Estimated by a model fitted to DFT

* Nb4AlC3 (0001) [P63/mmc]/IrSi (101) [Pnma] interface: ML-estimated r2SCAN+rVV10 W_sep 4.48 J m⁻²
* Pt (111) on Ta-terminated Ta2N (0001): ML-estimated r2SCAN+rVV10 (remark: this method has passed no lab check, and failed one on pairs that react) W_sep 6.47 J m⁻²
* Rh (111) [Fm-3m]/RuSi (110) [P213] interface: ML-estimated r2SCAN+rVV10 (remark: this method failed a lab check: work of separation) W_sep 4.46 J m⁻²
* Ti5Si4 (101) [P41212]/YN (100) [Fm-3m] interface: ML-estimated r2SCAN+rVV10 (remark: this method failed a lab check: work of separation) W_sep 1.51 J m⁻²
* NbGa3 (112) [I4/mmm]/PrCd (100) [Pm-3m] interface: ML-estimated r2SCAN+rVV10 W_sep 2.47 J m⁻²
* SrMg2Sb2 (0001) [P-3m1]/MgO2H2 (0001) [P-3m1] interface: ML-estimated r2SCAN+rVV10 W_sep 0.54 J m⁻²
* ScPd3 (100) [Pm-3m]/SrO (100) [Fm-3m] interface: ML-estimated r2SCAN+rVV10 (remark: this method failed a lab check: work of separation) W_sep 1.09 J m⁻²
* Os (10-10) [P63/mmc]/NiGe (101) [Pnma] interface: ML-estimated r2SCAN+rVV10 W_sep 4.15 J m⁻²
* PtSe2 (0001) [P-3m1]/TaGe2 (10-10) [P6222] interface: ML-estimated r2SCAN+rVV10 W_sep 1.27 J m⁻²
* I4/mmm In(110) on I4/m Nb5Te4(100): ML-estimated r2SCAN+rVV10 W_sep 0.7 J m⁻²
* YCo5 (10-10) [P6/mmm]/ZnSiN2 (100) [Pna21] interface: ML-estimated r2SCAN+rVV10 (remark: this method failed a lab check: work of separation) W_sep 2.55 J m⁻²
* NbN (10-10) [P-6m2]/CoGe (001) [C2/m] interface: ML-estimated r2SCAN+rVV10 W_sep 2.16 J m⁻²
* Nb2Se3 (10-1) [P21/m]/TaO2 (110) [P42/mnm] interface: ML-estimated r2SCAN+rVV10 W_sep 0.57 J m⁻²
* FeAs2 (010) [Pnnm]/SrS (100) [Fm-3m] interface: ML-estimated r2SCAN+rVV10 W_sep 0.37 J m⁻²
* Cu3Al (001) [Pmmn]/RuAl (100) [Pm-3m] interface: ML-estimated r2SCAN+rVV10 W_sep 4.42 J m⁻²
* Ni (100) [Fm-3m]/Mo3Si (111) [Pm-3n] interface: ML-estimated r2SCAN+rVV10 W_sep 4.48 J m⁻²